Estimated by a model fitted to DFT

At the surrogate HSE06 level, Si on O's site next to Y on Ti's site in anatase TiO2 [I41/amd] shows an E$_{bind}$ for Si$_{O}$ (q = +4) + Y$_{Ti}$ (q = -1) -> (Si$_{O}$-Y$_{Ti}$) (q = +3) (positive if bound) of 0.57 eV.

According to ML-HSE06, N on O's site next to interstitial C in hexagonal La2O3 [P-3m1] (remark: shallow levels aren't counted) has a transition level (3+/1+) above E$_{v}$ of 3.05 eV.

At the ML-predicted HSE06 level, Al on Zn's site next to Ge on Zn's site in wurtzite ZnO [P63mc] shows an E$_{bind}$ for Al$_{Zn}$ (q = +1) + Ge$_{Zn}$ (q = 0) -> (Al$_{Zn}$-Ge$_{Zn}$) (q = +1) (positive if bound) of -0.02 eV.

According to ML-HSE06, the Mo$_{In}$-V$_{O}$ complex in c-indium sesquioxide (remark: shallow levels aren't counted) has a transition level (4+/3+) above E$_{v}$ of 1.62 eV.

According to ML-predicted HSE06, Lu on Al's site next to Mg on Al's site in θ-Al2O3 [C2/m] has an E$_{bind}$ for Lu$_{Al}$ (q = 0) + Mg$_{Al}$ (q = -1) -> (Lu$_{Al}$-Mg$_{Al}$) (q = -1) (positive if bound) of 0.05 eV.

At the ML-HSE06 level, the Cl$_{O}$-Ga$_{O}$ complex in disilicon dinitride oxide [No. 36] shows an E$_{bind}$ for Fermi level in the middle of the gap (positive if bound) of 1.09 eV.

At the ML-estimated r2SCAN level, bismuth diffusing interstitially in germanium oxide [No. 136] (rutile, q = +5) shows a migration barrier of 1.93 eV.

At the ML-r2SCAN level, niobium diffusing interstitially in zinc telluride (q = +5) shows a migration barrier of 1.66 eV.